Surrogate-model predictions

{"compound": "ZrW2(110) (Fd-3m) on RbI(110) (Fm-3m)", "method": "ML-estimated r²SCAN+rVV10", "remark": "this method failed a lab check: work of separation", "work of separation [J/m²]": 0.7}
{"compound": "BN(0001) (P63/mmc) on InF3(0001) (R-3c)", "method": "ML-estimated r²SCAN+rVV10", "work of separation [J/m²]": 0.3}
{"compound": "Nb5B6(010) (Cmmm) on ThTe(110) (Pm-3m)", "method": "ML-estimated r²SCAN+rVV10", "work of separation [J/m²]": 2.9}
{"compound": "SmRh(111) (Pm-3m) on BaCu2Se2(101) (Pnma)", "method": "ML-estimated r²SCAN+rVV10", "remark": "this method failed a lab check: work of separation", "work of separation [J/m²]": 2.2}
{"compound": "Pm-3m NdCd(110) on Fm-3m Cu(111)", "method": "ML-estimated r²SCAN+rVV10", "work of separation [J/m²]": 2.5}
{"compound": "LaS(100) (Fm-3m) on PaN(111) (Fm-3m)", "method": "ML-estimated r²SCAN+rVV10", "work of separation [J/m²]": 1.7}
{"compound": "Pt2Si(112) (I4/mmm) on Bi2O2Se(112) (I4/mmm)", "method": "ML-estimated r²SCAN+rVV10", "remark": "this method failed a lab check: work of separation", "work of separation [J/m²]": 1.1}
{"compound": "FeNi(001) (P4/mmm) on SrCO3(101) (Pnma)", "method": "ML-estimated r²SCAN+rVV10", "remark": "this method failed a lab check: work of separation", "work of separation [J/m²]": 0.5}
{"compound": "NiAl(111) (Pm-3m) on BaCO3(100) (Pnma)", "method": "ML-estimated r²SCAN+rVV10", "remark": "this method failed a lab check: work of separation", "work of separation [J/m²]": 0.8}
{"compound": "P4/mmm TiAlN2(110) [rock salt (100)] on Fm-3m TaN(100)", "method": "ML-estimated r²SCAN+rVV10", "work of separation [J/m²]": 1.5}
{"compound": "Sc3InN(110) (Pm-3m) on VNi3(112) (I4/mmm)", "method": "ML-estimated r²SCAN+rVV10", "work of separation [J/m²]": 2.9}
{"compound": "Cmcm ZrGe2(010) on Fm-3m CaF2(110)", "method": "ML-estimated r²SCAN+rVV10", "remark": "this method failed a lab check: work of separation", "work of separation [J/m²]": 0.9}
{"compound": "SrMg(100) (Pm-3m) on TiAl3(001) (I4/mmm)", "method": "ML-estimated r²SCAN+rVV10", "work of separation [J/m²]": 2}
{"compound": "HoTl(111) (Pm-3m) on Sr2Ge(010) (Pnma)", "method": "ML-estimated r²SCAN+rVV10", "remark": "this method failed a lab check: work of separation", "work of separation [J/m²]": 1.5}
{"compound": "TaRu(111) (P4/mmm) on Pd(100) (Fm-3m)", "method": "ML-estimated r²SCAN+rVV10", "work of separation [J/m²]": 4.9}
{"compound": "Nb2B3(010) (Cmcm) on TaAs2(20-1) (C2/m)", "method": "ML-estimated r²SCAN+rVV10", "work of separation [J/m²]": 3.4}
{"compound": "film of Ce(111) on BaO-terminated BaSnO3(001)", "method": "ML-estimated r²SCAN+rVV10", "remark": "this method failed a lab check: a work of adhesion's change between two substrates", "work of separation [J/m²]": 1.5}
{"compound": "Pm(0001) (P63/mmc) on AlInN2(010) (Pmc21) [wurtzite (10-10)]", "method": "ML-estimated r²SCAN+rVV10", "remark": "this method failed a lab check: work of separation", "work of separation [J/m²]": 2.9}
{"compound": "Cu3Al(100) (Pmmn) on Ca4As2O(101) (I4/mmm)", "method": "ML-estimated r²SCAN+rVV10", "remark": "this method failed a lab check: work of separation", "work of separation [J/m²]": 1.3}
{"compound": "film of Pb(001) on quartz-structured SiO2(0001)", "method": "ML-estimated r²SCAN+rVV10", "remark": "this method failed a lab check: a work of adhesion's change between two substrates", "work of separation [J/m²]": 0.3}
{"compound": "SiTe2(01-11) (P-3m1) on ZrAl3(101) (I4/mmm)", "method": "ML-estimated r²SCAN+rVV10", "work of separation [J/m²]": 1.8}
{"compound": "NdOCl(001) (P4/nmm) on NaCl(100) (Fm-3m)", "method": "ML-estimated r²SCAN+rVV10", "work of separation [J/m²]": 0.5}
{"compound": "Hf5Ge3(10-10) (P63/mcm) on K2SiF6(110) (Fm-3m)", "method": "ML-estimated r²SCAN+rVV10", "remark": "this method failed a lab check: work of separation", "work of separation [J/m²]": 0.9}
{"compound": "I4/mmm Gd2BiO2(103) on Fm-3m Co2MnGa(110)", "method": "ML-estimated r²SCAN+rVV10", "work of separation [J/m²]": 1.8}
{"compound": "CuS2(100) (Pa-3) on YSi2(001) (I41/amd)", "method": "ML-estimated r²SCAN+rVV10", "work of separation [J/m²]": 1.6}
{"compound": "F-43m ZnSe(110) on P21/c LaTaO4(100)", "method": "ML-estimated r²SCAN+rVV10", "work of separation [J/m²]": 0.7}
{"compound": "Ba3SnO(110) (Pm-3m) on YF3(010) (Pnma)", "method": "ML-estimated r²SCAN+rVV10", "remark": "this method failed a lab check: work of separation", "work of separation [J/m²]": 0.4}
{"compound": "Cr2AlC(0001) (P63/mmc) on AlF3(10-14) (R-3c)", "method": "ML-estimated r²SCAN+rVV10", "remark": "this method failed a lab check: work of separation", "work of separation [J/m²]": 1}
{"compound": "P63/mmc Re(10-10) on Pnma FeB(001)", "method": "ML-estimated r²SCAN+rVV10", "work of separation [J/m²]": 4.1}
{"compound": "TiGa3(101) (I4/mmm) on Pr2O3(0001) (P-3m1)", "method": "ML-estimated r²SCAN+rVV10", "remark": "this method failed a lab check: work of separation", "work of separation [J/m²]": 1.4}
{"compound": "Mg(10-11) (P63/mmc) on Rb2Te(111) (Fm-3m)", "method": "ML-estimated r²SCAN+rVV10", "remark": "this method failed a lab check: work of separation", "work of separation [J/m²]": 0.3}
{"compound": "F-43m AlP(110) on Cmc21 Bi2SiO5(110)", "method": "ML-estimated r²SCAN+rVV10", "work of separation [J/m²]": 1.9}